Machine-learning estimates for real and hypothetical materials (not calculations).

At the ML-r2SCAN with HSE06 band edges level, the Nb₃Ga/β-Ga₂O₃(-201) interface (remark: this method failed a lab check) shows a Schottky barrier height for electrons of 0.0 eV.
At the ML-r²SCAN level, the Ir_Ge + Ge_Ir antisite pair in cubic Ir₃Ge (Pm-3n) (charge: 0) shows a ΔE for site exchange of a nearby atom pair of 1.4 eV.
According to ML-r²SCAN, Mg3Fe9Pd2Rh2 (Pmn21) has an orientation-averaged linear expansion coefficient α(300 K) of 12 ×10⁻⁶ K⁻¹.
At the ML-r2SCAN+rVV10 level, monoclinic AgRbTaS₃ (C2/m) (remark: without LO-TO splitting) shows an ω_max(Γ) of 426 cm⁻¹.